A fitted model's guesses for possibly hypothetical materials:

We ran ML-r2SCAN meta-GGA on ZnPd₆As in P4/mmm and found that its imaginary part of the interband dielectric function at 3 eV is 14.0. We ran ML-r2SCAN meta-GGA on Sr3LaAs12Pd16 in I-42m and found that its imaginary part of the interband dielectric function at 3 eV is 9.0. We ran ML-r2SCAN meta-GGA on AlNiSc₂ in Pmm2 and found that its imaginary part of the interband dielectric function at 3 eV is 13.8. We ran ML-r2SCAN meta-GGA on Ti₃CAu in Cmcm and found that its imaginary part of the interband dielectric function at 3 eV is 12.7.